Output of a DFT surrogate for real and hypothetical materials:

Crystal & Symmetry & System & Theory & Remark & Result \\
\hline
Zr$_{2}$Ta$_{3}$Ga$_{6}$CuO$_{20}$ & Pna2$_{1}$, orthorhombic & - & ML-r²SCAN+U & - & α$_{V}$/3 at 300 K 4.7 10⁻⁶/K \\
V$_{2}$MoN$_{3}$ & P-62m, hexagonal & - & ML-DFT-r2SCAN & - & resistivity ρ at 300 K 11.6 μΩ·cm \\
Rb$_{2}$YVO$_{4}$ (110) surface & Pmn2$_{1}$, orthorhombic & - & ML-DFT-r2SCAN & - & ionization potential 1.48 eV \\
F-43m LiAlSi(110) on Pm-3m SrTiO3(100) & - & - & ML-r²SCAN+rVV10 & this method failed a lab check & ideal work of separation 1.40 J/m² \\
P-3m1 BaMg$_{2}$Sb$_{2}$ (0001) on top of Pnma HfSi (001) & - & - & ML-r²SCAN+rVV10 & this method failed a lab check & ideal work of separation 1.45 J/m² \\
monolayer ZrS2 on PdBi2 & - & - & ML-r²SCAN+rVV10 with HSE06 band edges & this method failed a lab check & n-type Schottky barrier height 0.28 eV \\
Zr$_{2}$N & I4$_{1}$/amd, tetragonal & - & ML-DFT-r2SCAN & - & α$_{V}$/3 at 300 K 5.3 10⁻⁶/K \\
YNi in contact with diamond (110) & - & - & ML-DFT-r2SCAN & - & interfacial energy 3.28 J/m² \\
Pr$_{4}$In$_{16}$Ga$_{16}$SnAu & R3m, rhombohedral & - & ML-DFT-r2SCAN & - & ΔE$_{f}$ -0.23 eV atom⁻¹ \\
MgSnP$_{2}$ (010) surface & P2$_{1}$/c, monoclinic & - & an ML model of the study of adsorption in HSE06 (starting from r²SCAN+rVV10's structures) & - & ΔE$_{ads}$(CO) at the HSE06 level -0.40 eV \\
Ca$_{2}$BiRh$_{9}$C$_{4}$ & P4$_{3}$2$_{1}$2, tetragonal & - & ML-r²SCAN+rVV10 & - & G 70 GPa \\
Eu2GeO3Cl2 & I4/m & - & ML-DFT-r2SCAN & - & G 24.8 GPa \\
Sb$_{2}$O$_{2}$Te & I4/mmm, tetragonal & vacancy-mediated Sb self-diffusion, ion charge: 3, path: the easiest & ML-HSE06 on a learned potential's paths & - & migration energy 1.57 eV \\
Fr12K5Rb8Br25 & Immm & - & ML-r²SCAN+rVV10 & - & effective mass of holes 4.2 mₑ \\
YGa$_{6}$ (201) surface & P4/nbm, tetragonal & - & ML-DFT-r2SCAN & - & hydrogen adsorption energy calculated with the r²SCAN functional -0.15 eV \\
Ta$_{23}$Co$_{2}$Ir$_{12}$Rh$_{13}$ & Im-3m, cubic & V$_\text{Ta}^{0}$, Ta-rich & ML-DFT-r2SCAN & - & formation energy 1.42 eV \\